{"compound": "yttrium indium oxide", "space_group": "P6_3cm, No. 185", "system": "zirconium at the yttrium position (Zr_Y)", "method": "ML-DD-RSH-CAM", "remark": "further charges may be stable", "ε(1+/0) − E_v [eV]": 4.71}
{"compound": "MgAu(111) [Pm-3m]/gallium arsenide (100) [F-43m] interface, lattice match 2", "method": "ML-r2SCAN+rVV10", "remark": "this method failed a lab check", "interfacial work of separation [J m⁻²]": 1.55}
{"compound": "ScSi2O6", "space_group": "C2/m, No. 12", "method": "ML-DFT-r2SCAN", "predicted electronic band gap [eV]": 2.85}
{"compound": "Mn2TbBaO6", "space_group": "Cmmm, No. 65", "method": "ML-DFT-HSE06", "remark": "4f levels left out", "predicted electronic band gap [eV]": 0.00}